{"formula": "SSbY", "sg": "C2/m, #12", "xc": "ML-HSE06", "predicted band gap E_g [eV]": 0.0}
{"formula": "AlNbO6Pt", "sg": "P42nm, #102", "xc": "ML-HSE06", "predicted band gap E_g [eV]": 2.6}
{"formula": "Ge3Pd10Sb3Ta2", "sg": "P-6, #174", "xc": "ML-HSE06", "predicted band gap E_g [eV]": 0.0}
{"formula": "LaN4Zr5", "sg": "P63, #173", "xc": "ML-HSE06", "predicted band gap E_g [eV]": 0.0}
{"formula": "H8I2O6Zn8", "sg": "P21/c, #14", "xc": "ML-HSE06", "predicted band gap E_g [eV]": 3.2}
{"formula": "KO11Pb2RbRe2", "sg": "P1, #1", "xc": "ML-HSE06", "predicted band gap E_g [eV]": 2.8}
{"formula": "LiNO2Y2", "sg": "R3m, #160", "xc": "ML-HSE06", "predicted band gap E_g [eV]": 3.7}
{"formula": "Li24Nb7O28W", "sg": "P1, #1", "xc": "ML-HSE06", "predicted band gap E_g [eV]": 1.2}
{"formula": "Br2La2O8Ti3", "sg": "Pbcn, #60", "xc": "ML-HSE06", "predicted band gap E_g [eV]": 4.0}
{"formula": "Mo3O8Th", "sg": "P63mc, #186", "xc": "ML-HSE06", "predicted band gap E_g [eV]": 2.1}
{"formula": "Ba3HgI8", "sg": "R-3m, #166", "xc": "ML-HSE06", "predicted band gap E_g [eV]": 2.0}
{"formula": "BaCa4O18Ra2Sc6Sr2", "sg": "P1, #1", "xc": "ML-HSE06", "predicted band gap E_g [eV]": 4.9}
{"formula": "CuHgPS4", "sg": "Pna21, #33", "xc": "ML-HSE06", "predicted band gap E_g [eV]": 2.2}
{"formula": "Al3CdCu3MgS8", "sg": "P-1, #2", "xc": "ML-HSE06", "predicted band gap E_g [eV]": 2.7}
{"formula": "Ag2F8IrPd", "sg": "P-1, #2", "xc": "ML-HSE06", "predicted band gap E_g [eV]": 1.7}
{"formula": "Ga4Hg4InRbS6Se6", "sg": "P1, #1", "xc": "ML-DD-r²SCANH with spin-orbit coupling", "predicted band gap E_g [eV]": 2.3}